Estimated by a model fitted to DFT

zinc-blende GaAs, Ga_As-Mo_Ga complex by ML-predicted HSE06 (remark: shallow levels aren't counted) → transition level above valence band (0/-1) 0.81 eV
alpha-quartz SiO2 (P3221), Se in place of one O atom next to a missing Si atom by ML-estimated HSE06 (remark: shallow levels aren't counted) → E(-2/-4) − E_VBM 6.92 eV
monoclinic ZrO2, H at an interstitial site immediately neighbouring Mn substituting for Zr by surrogate HSE06 (remark: shallow levels aren't counted) → transition level above valence band (0/-1) 2.63 eV
3C-SiC, substitutional Sn on the C site and one Be atom in place of a host Si atom on neighbouring sites by ML-predicted HSE06 (remark: shallow levels aren't counted) → +1/0 level, VBM-referenced 0.6 eV